Machine-learning estimates, not calculations

According to ML-estimated r²SCAN+rVV10, I4/mcm Mo5Ge3(110) on Im-3m Li(110) has a work of separation per unit area of 2.26 J/m^2. According to ML-estimated r²SCAN+rVV10, orthorhombic NbB (010) covered by cubic ThGe (100) has a work of separation per unit area of 3.03 J/m^2. According to ML-estimated r²SCAN+rVV10, cubic LiTl (111) covered by cubic TmAu (111) has a work of separation per unit area of 2.1 J/m^2. According to ML-estimated r²SCAN+rVV10, Fm-3m Pt(110) on C2/m In2Ge2O7(010) (remark: this method failed a lab check: work of separation) has a work of separation per unit area of 1.7 J/m^2. At the ML-estimated r²SCAN+rVV10 level, InSe (0001) [P-6m2] covered by orthorhombic Zr₂Se (010) (remark: this method failed a lab check: work of separation) shows a work of separation per unit area of 1.69 J/m^2. According to ML-estimated r²SCAN+rVV10, orthorhombic NiB (111) covered by tetragonal WSi₂ (001) has a work of separation per unit area of 2.9 J/m^2. According to ML-estimated r²SCAN+rVV10, I41/a SrWO4(112) on I-42d SiO2(100) has a work of separation per unit area of 1.77 J/m^2. According to ML-estimated r²SCAN+rVV10, the Y (0001)–Si-terminated RuSi (111) interface (remark: this method has passed no lab check, and failed one on pairs that react) has an interface separation energy of 3.55 J/m^2.